Cu$_3$GdSr$_2$O$_7$ [Pmmm] by ML-r²SCAN => atomization energy per atom 5.09 eV/atom
cubic SrTe(100)/SiC(110) (F$\bar{4}$3m) heterostructure by ML-r²SCAN+rVV10 with HSE06 band edges => CBO (SrTe − SiC) 0.48 eV
Au(001) on top of BaF$_2$(111) by ML-r²SCAN+rVV10 => interfacial separation 2.60 Å
Ba10Ce15In8Si12 [I-42m] by ML-r²SCAN => DOS spin polarization at E$_F$ 41 %
amorphous As9Se34Te57 by ML-r²SCAN+rVV10 (remark: a learned potential made the glass) => mean coordination number 2.2
Ga$_{24}$Zr$_2$Ca$_9$ [Im$\bar{3}$m] by ML-r²SCAN => absorptive part of the interband relative permittivity at 1.25 eV 37.3
CaSrGe$_2$P$_4$ [I$\bar{4}$2d], (001) face by ML-r²SCAN => tensile surface stress τ averaged over in-plane directions 0.52 N/m
BeSi$_3$As$_2$ [P$\bar{4}$m2] by ML-r²SCAN => theoretical density 3.48 g/cm3